Surrogate-model predictions

- Nb3Ge(110)/HoTl(110) interface: ML-predicted r2SCAN+rVV10 work of separation 3.14 J/m²
- WB2(10-12)/Gd2BiO2(101) interface: ML-predicted r2SCAN+rVV10 work of separation 1.74 J/m²
- NbGa3(101)/Ba2ZrO4(001) interface: ML-predicted r2SCAN+rVV10 (remark: this method failed a lab check: work of separation) work of separation 0.93 J/m²
- ScRh3(111)/SrPd2(111) interface: ML-predicted r2SCAN+rVV10 work of separation 2.82 J/m²
- TaIr3(100)/SrBr2(001) interface: ML-predicted r2SCAN+rVV10 (remark: this method failed a lab check: work of separation) work of separation 0.92 J/m²
- BaPd(010)/Bi4Si3O12(100) interface: ML-predicted r2SCAN+rVV10 (remark: this method failed a lab check: work of separation) work of separation 1.57 J/m²
- Fm-3m NbN(100) on P4/mmm MnAl(001): ML-predicted r2SCAN+rVV10 work of separation 2.86 J/m²
- Pd7Se4(010)/ZnSe2(110) interface: ML-predicted r2SCAN+rVV10 (remark: this method failed a lab check: work of separation) work of separation 1.5 J/m²
- SrTl(100)/AlP(100) interface: ML-predicted r2SCAN+rVV10 (remark: this method failed a lab check: work of separation) work of separation 2.19 J/m²
- Ti3O(0001)/La2GeI2(0001) interface: ML-predicted r2SCAN+rVV10 (remark: this method failed a lab check: work of separation) work of separation 0.82 J/m²
- Ir2P(110)/CaGa2As2(11-20) interface: ML-predicted r2SCAN+rVV10 (remark: this method failed a lab check: work of separation) work of separation 2.39 J/m²
- TiC(100)/FeRh(111) interface: ML-predicted r2SCAN+rVV10 work of separation 3.42 J/m²